Properties predicted by machine learning for real and hypothetical materials.

When Ba2Ta6O15(SeO3)2 (No. 12) is calculated with ML-r2SCAN meta-GGA, the estimated dE_g/d ln V is -3.2 eV.

We ran ML-r2SCAN+rVV10 on Ba3ScSb3 (Cc) and found that its estimated dE_g/d ln V is 1.2 eV.

When SrSe3O9 (No. 4) is calculated with ML-r2SCAN meta-GGA, the estimated dE_g/d ln V is 0.1 eV.

We ran ML-r2SCAN+U on SrFe2Ge2As4O17 (No. 4) and found that its estimated dE_g/d ln V is -1.0 eV.